A fitted model's guesses for materials that may not exist (not simulated directly):

Compound; Space group; Method; Vibrational free energy F_vib at T = 50 K [meV per atom]
Sr5Ra2Si4; P4/ncc, no. 130; ML-DFT-r2SCAN; 22
Bi2PbO6; P42/mnm, no. 136; ML-DFT-r2SCAN; 49
SmHfF6; P-1; ML-r2SCAN+U; 42
Li2Pb3Br8; C2/m, no. 12; ML-r2SCAN+rVV10; 18